# Predictions of a model fitted to DFT for possibly hypothetical materials (not first-principles results)

Calculations on GaN(0001) with a Nb<sub>4</sub>N<sub>5</sub> overlayer with ML-r2SCAN yield an interface energy of 1.1 J/m².

With ML-r²SCAN+U, we obtain for ScAsSiO6 (space group C2/c) a hole mass of 4 m_e.